{"compound": "Sr5Mg3Zr2Ti4O20", "space_group": "P4/mmm, tetragonal", "method": "ML-DFT (r2SCAN)", "estimated direct-gap volume deformation potential aV [eV]": -1.43}
{"compound": "vanadium barium sulfide (V2Ba3S8)", "space_group": "R-3m, rhombohedral", "method": "ML-r2SCAN+rVV10", "estimated direct-gap volume deformation potential aV [eV]": 0.81}
{"compound": "gadolinium titanium oxide (Gd2TiO5)", "space_group": "Ama2, orthorhombic", "method": "ML-DFT (r2SCAN)", "estimated direct-gap volume deformation potential aV [eV]": -0.56}
{"compound": "strontium tin nitride (Sr4SnN4)", "space_group": "P-1, triclinic", "method": "ML-DFT (r2SCAN)", "estimated direct-gap volume deformation potential aV [eV]": -2.29}
{"compound": "CsTbTiInF7", "space_group": "P3m1, trigonal", "method": "ML-r2SCAN+rVV10", "remark": "4f levels left out", "estimated direct-gap volume deformation potential aV [eV]": 0.41}
{"compound": "ZrGeO3", "space_group": "Pnma, orthorhombic", "method": "ML-r2SCAN+rVV10", "estimated direct-gap volume deformation potential aV [eV]": 0.66}
{"compound": "RbSrB3O6", "space_group": "Pcca, orthorhombic", "method": "ML-DFT (r2SCAN)", "estimated direct-gap volume deformation potential aV [eV]": -4.11}
{"compound": "Sr2CoSi2O7", "space_group": "P21/m", "method": "ML-r2SCAN+U", "estimated direct-gap volume deformation potential aV [eV]": 0.01}